Machine-learning estimates, not calculations

cubic TbHg(100) on cubic LaNi2(111) | ML-estimated r2SCAN+rVV10 | work of separation W_sep 2.73 J/m²
cubic YPt3(100) on hexagonal Zr(0001) | ML-estimated r2SCAN+rVV10 | work of separation W_sep 5.73 J/m²
hexagonal Zr3Al3C5(0001) on cubic RbBr(100) | ML-estimated r2SCAN+rVV10 (remark: this method failed a lab check: work of separation) | work of separation W_sep 0.36 J/m²
P213 RuSi(110) on F-43m InSb(110) | ML-estimated r2SCAN+rVV10 | work of separation W_sep 1.89 J/m²